Crystal	Space group	Case	Functional	CO adsorption energy (HSE06) [eV]
HfPd4Al5	P4/mmm, #123	(100)-oriented surface	an ML model of the study of adsorption in HSE06 (starting from r2SCAN's structures)	-1.61